Approximate values: calculated results with some random noise added.

Approximate r2SCAN+rVV10 with HSE06 band edges | monolayer WTe2 stacked on monolayer TiNBr (remark: unreliable, as it has next to no gap; this method failed a lab check: barrier for holes) | hole barrier from the lower sheet into the upper | about -0.74 eV
We consider interstitial Cu diffusion in diamond-cubic germanium (charge state +1) (remark: The lowest form's or the saddle's largest moves, in the smaller cell and then in HSE06, add up to over 0.8 Å, so HSE06's value is less sure), for which the approximate r2SCAN migration barrier (in all three dimensions) is 0.17 eV.
If approximate HSE06 is used for Ta on Hf's site next to a vacancy of O in HfZrO4 (Pc, an ordered alloy), the resulting transition level above valence band (-1/-2) is 4.9 eV.
Turning to amorphous Al0.5Zr0.5O1.5N0.17 on GaN (remark: a learned potential made the glass; this method failed a lab check: barrier for electrons), the approximate r2SCAN with hybrid band edges electron barrier amounts to about 1.44 eV.
For O in place of As at the interface of AlAs on GaAs(001) (1.56×10¹⁴ per cm²) (remark: a nearly equal site gives another shift), the approximate HSE06 partition energy (inside AlAs less inside GaAs) is -1.07 eV.
In this work, the metastable transition level below conduction band (+2/+1) for O at the N position neighboring Si at the Al position (O_N–Si_Al) in wurtzite aluminium nitride (P63mc) at the approximate HSE06 level is 1.4 eV.
Modelling Hf migration by the vacancy mechanism in ZrO2 (P21/c, monoclinic, on Zr's site, paired with a vacancy of Zr, charge -4) with approximate r2SCAN, one finds that the top of the highest hop in which the guest moves is 2.23 eV.
The binding energy (positive if they attract) (Fermi level at the valence band's top) for Al at the Zn position neighboring the O vacancy (Al_Zn–V_O) in B4 zinc monoxide, according to approximate HSE06, is about -0.8 eV.
For reference, the approximate HSE06 transition level above valence band (+1/0) for Be at the Al position neighboring Mg at the Al position (Be_Al–Mg_Al) in w-aluminium nitride is about 0.30 eV.
[approximate HSE06 + SOC] The electron barrier from the first layer into the second for the Ga0.375In0.625P/Ga0.25In0.75P heterojunction grown on InP(001) is 0.0 eV.
Applied to F at the O position neighboring Nb at the Ti position (F_O–Nb_Ti) in anatase (titanium(IV) oxide), approximate HSE06 gives the binding energy (positive if they attract) (between neutral defects) as -0.22 eV.
Note that the approximate r2SCAN top of the highest hop in which the guest moves for diffusion of the Sr_Hf-V_Hf complex in polar orthorhombic hafnium(IV) oxide (charge state -6) is 2.87 eV.
Property: binding energy (positive if they attract) (between neutral defects); system: Al on Ga's site next to a vacancy of Ga in InGaZnO4 (P2/m, an ordered alloy) (remark: the host may rearrange around Al_Ga–v_Ga(0); Al_Ga–v_Ga can rearrange into a lower defect; the host may rearrange around v_Ga(0); v_Ga can rearrange into a lower defect); approximate HSE06 value: about 0.40 eV.
The approximate HSE06 + SOC prediction for the electron barrier from the first layer into the second of In0.875Ga0.125As/In0.8125Al0.1875As0.75P0.25 on InP(001) is 0.46 eV.
The approximate HSE06 value of the binding energy (positive if they attract) (F_O(0) + Zr_Sc(-1) → F_O–Zr_Sc(-1)) for F on O's site next to Zr on Sc's site in cubic Sc2O3 (Ia-3) is about 0.02 eV.
